| Formula | Space group | Functional | Remark | Result |
|---|---|---|---|---|
| largely disordered Zn on amorphous HfSiO4 with 7 O/nm² between them | - | ML-r²SCAN | a learned potential made the glass | unrelaxed work of separation 2.19 J/m² |
| La6Co2Pt | P-31m | ML-r²SCAN | - | estimated band gap 0.00 eV |